Machine-learning estimates, not calculations

## baddeleyite-type hafnium oxide, Cd–Co defect pair (Cd<sub>Hf</sub>–Co<sub>i</sub>)
ML-estimated HSE06 results
remark: shallow levels aren't counted
acceptor level (0/-) below E<sub>c</sub>: 2.29 eV

## cubic indium oxide, Ba–Zn defect pair (Ba<sub>In</sub>–Zn<sub>In</sub>)
estimated HSE06 results
remark: shallow levels aren't counted
acceptor level (0/-) below E<sub>c</sub>: 1.34 eV

## α-alumina (R-3c), Se–W defect pair (Se<sub>O</sub>–W<sub>Al</sub>)
surrogate HSE06 results
remark: shallow levels aren't counted
triple donor level (3+/2+) below E<sub>c</sub>: 5.6 eV

## low quartz (silica), Li–O defect pair (Li<sub>i</sub>–O<sub>i</sub>)
surrogate HSE06 results
remark: shallow levels aren't counted
donor level (+/0) below E<sub>c</sub>: 5.08 eV

## InGaZnO<sub>4</sub> (IGZO) (P2/m), Ba–Mg defect pair (Ba<sub>In</sub>–Mg<sub>In</sub>), chemically ordered alloy
ML-predicted HSE06 results
remark: shallow levels aren't counted
double acceptor level (-/2-) below E<sub>c</sub>: 1.62 eV

## wurtzite beryllium oxide, vacancy–Ni defect pair (V<sub>O</sub>–Ni<sub>i</sub>)
ML-HSE06 results
remark: shallow levels aren't counted
double donor level (2+/+) below E<sub>c</sub>: 6.46 eV

## wurtzite GaN (P63mc), As on N's site next to interstitial Na
surrogate HSE06 results
remark: shallow levels aren't counted
double donor level (2+/+) below E<sub>c</sub>: 3.18 eV

## CaF2 (Fm-3m), Lu on Ca's site next to a vacancy of F
surrogate HSE06 results
remark: shallow levels aren't counted
double donor level (2+/+) below E<sub>c</sub>: 2.74 eV